Within ML-r2SCAN+rVV10, amorphous Si60Sn33Ga7 oxide (remark: a learned potential made the glass) is found to have a Young's modulus E of 72 GPa.